A fitted model's guesses for possibly hypothetical materials (not calculations).

Sc6GaAl (space group P4/mmm), (113) surface | ML-RPBE | RPBE-calculated hydrogen adsorption energy ΔE_H* -1.0 eV
triclinic triberyllium dinitride (Be3N2) (space group P1), (01-1) surface plane | an ML model of the study of adsorption in HSE06+D4 (starting from r2SCAN's structures) | HSE06-D4 adsorption energy of CO -0.8 eV
tetragonal Zn4Cu3Al intermetallic (space group I4/mmm), (114) surface plane | an ML model of the study of adsorption in HSE06+D4 (starting from r2SCAN's structures) | S* adsorption energy ΔE_ads (hybrid DFT, HSE06+D4) -1.4 eV
tetragonal Ti2MoRh9 intermetallic (space group P4/mmm), (113) surface plane | ML-RPBE | RPBE-calculated hydrogen adsorption energy ΔE_H* -0.6 eV